Values estimated by a neural network for possibly hypothetical materials (not simulated directly):

Crystal & Symmetry & Case & Theory & Remark & Result \\
\hline
amorphous SiO2/HfO2 interface modified by an oxide layer of 75 at.% Sr and 25 at.% P on a cation basis & - & - & ML-DFT-r2SCAN & a learned potential made the glass; this method failed a lab check; the HfO2 is largely crystalline & threshold shift -0.944 V \\
rhombohedral KPrS2(0001) covered by hexagonal Ti2AlC(0001) & - & - & ML-r2SCAN+rVV10 & this method failed a lab check & work of separation 0.27 J/m² \\
Sc4Rh7Ga6 & Im-3m & - & ML-DFT-r2SCAN & - & predicted band gap 0.00 eV \\
P63mc ZnO(10-10) on Fm-3m PbS(110) & - & - & ML-r2SCAN+rVV10 with HSE06 band edges & - & valence offset (film less substrate) -1.99 eV \\
FrMnGaF6 & Imma & - & ML-r2SCAN+U & - & shear modulus 28.5 GPa \\
V2Pd5Pt5 (0 0 1) surface & C2/m & - & ML-r2SCAN+rVV10 & - & surface energy 2.10 J/m2 \\
Rb3Ge2Br9 & P3m1 & - & ML-r2SCAN+rVV10 & - & predicted band gap 0.67 eV \\
Mn2NbS6 & C2/m & - & ML-r2SCAN+U & - & formation energy -0.82 eV/atom \\
Sm4Y8Si2RuSe9 & P2/m & - & ML-r2SCAN+rVV10 & - & shear modulus 46.3 GPa \\
W2MoIn & P4/nmm & - & ML-DFT-r2SCAN & - & formation energy 0.11 eV/atom \\
WB deposited on AlN(000-1) & - & - & ML-DFT-r2SCAN & - & interface energy 2.80 J/m² \\
Nd2ZnPtO6 & P21/c & (011) surface & an ML model of the study of adsorption in HSE06+D4 (starting from r2SCAN's structures) & - & adsorption energy of H by HSE06+D4 -0.74 eV \\
calcium pyroselenite & Pbcn & O_i center, at the chemical potential limit most favorable to the defect & ML-r2SCAN with HSE06 band edges & further charges may be stable & formation energy with Fermi level in mid gap 1.19 eV \\
Rh(111)/ZnWO4(010) interface & - & - & ML-r2SCAN+rVV10 & this method failed a lab check & work of separation 1.16 J/m² \\
InSe(0001) [P63/mmc] covered by orthorhombic ScAlN2(100) [wurtzite (11-20)] & - & - & ML-r2SCAN+rVV10 with HSE06 band edges & - & valence offset (film less substrate) 0.58 eV \\
Hf2Si deposited on ZnSe(001) & - & - & ML-DFT-r2SCAN & - & interface energy 0.30 J/m² \\